Surrogate-model predictions

{"formula": "monoclinic zirconium oxide", "sg": "P2₁/c", "case": "(Cu(Zr) + Mg(Zr)) complex", "xc": "surrogate HSE06", "remark": "shallow levels aren't counted", "transition level (3−/−) above Ev [eV]": 1.82}